{"compound": "nickel zinc selenide (NiZnSe2)", "space_group": "#115", "system": "for T = 300 K", "method": "ML-r²SCAN+rVV10", "cutoff frequency for 90% of the phonon heat transport [cm^-1]": 99}
{"compound": "F1 S2 Sc1 Zn1", "space_group": "#129", "method": "ML-r²SCAN", "CB1–CB2 separation [eV]": 0.32}
{"compound": "TiTa6V", "space_group": "Cmmm", "method": "ML-r²SCAN", "spin polarization P at the Fermi energy [%]": -2}
{"compound": "Cs3InBr6", "space_group": "R-3c", "method": "ML-r²SCAN+U+rVV10 shifted to the HSE06 gap", "n(589 nm)": 1.80}
{"compound": "intermetallic VPd5Au2", "space_group": "#139", "method": "ML-r²SCAN", "lowest plasmon energy [eV]": 14.8}
{"compound": "yttrium tantalum oxide (YTaO4)", "space_group": "#109", "method": "ML-r²SCAN", "vibrational Helmholtz energy A_vib at 298 K [meV per atom]": 36}
{"compound": "S3 Si2 Te1", "space_group": "#17", "system": "S_Te, in the growth regime where the defect forms most readily", "method": "ML-r²SCAN with HSE06 band edges", "remark": "further charges may be stable", "E_form at the VBM (q = -1) [eV]": 2.90}
{"compound": "titanium cobalt rhodium germanide (TiCoRhGe)", "space_group": "#119", "method": "ML-r²SCAN", "elastic stiffness C11 [GPa]": 261}